ML-r²SCAN+rVV10 gives CuBaOF4 [C2/m] a magnetic energy difference ΔE = E_other − E_FM (lowest-energy other order) of -21 meV per magnetic atom.